Neural-network predictions for materials that may not exist (not simulated directly)

With ML-DFT-r2SCAN, we obtain for Cs3Ca2F9 in P-3m1 a m* of holes parallel to the (001) plane of 11 m₀.

With ML-r²SCAN+rVV10, we obtain for SmSI-type hafnium chloronitride a m* of holes parallel to the (001) plane of 1.1 m₀.

With ML-r²SCAN+rVV10, we obtain for rhombohedral Cl6 Na2 Te1 in R-3 a m* of holes parallel to the (001) plane of 6 m₀.

With ML-DFT-r2SCAN, we obtain for gamma-calcium sulphate in P6_422 a m* of holes parallel to the (001) plane of 6 m₀.

With ML-DFT-r2SCAN, we obtain for rhombohedral Hf4 O15 Pb5 Th1 in R3c a m* of holes parallel to the (001) plane of 1.4 m₀.

With ML-r²SCAN+rVV10, we obtain for Ag2AlGaTe4 in I-42m a m* of holes parallel to the (001) plane of 0.5 m₀.

With ML-DFT-r2SCAN, we obtain for tetragonal O8 Sm2 W1 Zr1 in I-4 a m* of holes parallel to the (001) plane of 2.7 m₀.

With ML-DFT-r2SCAN, we obtain for trigonal Ag1 Cs1 F6 Ti1 in P312 a m* of holes parallel to the (001) plane of 37 m₀.